# Neural-network predictions (not first-principles results)

crystal	space group	method	result
SmP(V2O4)(NO4)·2H2O	P21/c	ML-r2SCAN+rVV10	electron band mass 11.7 m₀
Ca4Mg13Al7Sn5	Pmc21	ML-r2SCAN	plasma energy ħω_p 2.87 eV
Cr4OF11	Cm	ML-r2SCAN+U	formation enthalpy -2.89 eV per atom
Cu3Ta2Se2O12	P2	ML-r2SCAN	electronic part of the relative permittivity (εel) 5.05